All values below are estimates from a machine-learned model of what the named method would give, not calculations or measurements. Some random noise has been added.

For reference, the ML-estimated r2SCAN dopant segregation energy (positive if the dopant prefers the semiconductor interior to every interface site) for the Yb3Si5/Ge(001) heterointerface hosting a single vanadium interstitial (remark: an idealized interface) is about -1.6 eV.
The ML-estimated HSE06 pair binding energy (energy of the isolated neutral defects minus that of the neutral pair) for an adsorbed vanadium atom and an adsorbed O atom side by side in monolayer MoTe2 is 1.5 eV.
As for Cu(111)/Y2O3(110) (bixbyite structure) with a sheet density of 8.8e14 C atoms per cm² between film and substrate (remark: not checked against measurements), the separation energy per unit area (after relaxation, impurity kept on the side that minimizes the energy) with ML-estimated r2SCAN comes out at 0.72 J/m².
Result for a complex of an extra Cu atom between lattice sites and Ru at an interstitial site at nearest-neighbour separation in Ge (Fd-3m), ML-estimated HSE06 level, neutral-pair binding energy (positive when the pair is more stable than its separate neutral parts): 0.7 eV.
Applied to substitutional Fe on the Si site and the Hf interstitial side by side in SiGe, ordered as zinc blende (the real alloy is random) (remark: all defects neutral), ML-estimated HSE06 gives the pairwise binding energy as about 2.3 eV.
The entry for Ga2O3 (C2/m) with a single Nb interstitial sitting right next to a single Na interstitial records the ML-estimated HSE06 pair binding strength (energy by which the neutral pair lies below its separate neutral constituents) as about -0.5 eV.
Property: interface segregation energy; system: an interface between TiGa3 and Si(001) containing substitutional C on the Si site (remark: an idealized interface); ML-estimated r2SCAN value: about -0.3 eV.
In this work, the work of separation (relaxed, with the impurity staying on whichever surface gives the lower energy) for TiN(001) on RuSi(110) (caesium chloride structure) with N at 1/3 monolayer coverage between them (remark: this method has passed no lab check, and failed one on pairs that react) at the ML-estimated r2SCAN+rVV10 level is 1.8 J/m2.
Note that the ML-estimated r2SCAN work of separation (relaxed, with the impurity staying on whichever surface gives the lower energy) for the interface between Al3Sc(111) and Ti-ended TiB2(0001) (aluminium diboride structure) containing N at a coverage of 0.12 ML (remark: not checked against measurements) is 3.3 J/m2.
For the best-site segregation energy (interface minus semiconductor interior) for the F_i defect at the interface of amorphous Al0.6Ti0.4O1.7 on Si(001) (remark: an idealized interface; a learned potential made the glass), the ML-estimated r2SCAN value is about -2.57 eV.
Next is a pair of adjacent defects in SiGe, ordered as zinc blende (the real alloy is random) comprising Zn occupying one Ge site and a single Be atom replacing Ge (remark: all defects neutral), where ML-estimated HSE06 puts the defect-pair binding energy at about 0.9 eV.
We report the ML-estimated r2SCAN+rVV10 separation energy per unit area (after relaxation, impurity kept on the side that minimizes the energy) for the TiN(001)/fluorite-type ThO2(110) stack with S at a dose of 8.3e14 cm^-2 between the layers (remark: this method failed a lab check: a work of adhesion's change between two substrates) as 0.65 J/m2.
